Machine-learning estimates, not calculations

Pt5Se4(001) on top of indium monosulfide (010) by surrogate r2SCAN+rVV10 (remark: this method failed a lab check: work of separation) -> work of separation 0.68 J/m²
Pd3Te2(110) on top of Pt2Si3(0001) by surrogate r2SCAN+rVV10 -> work of separation 2.25 J/m²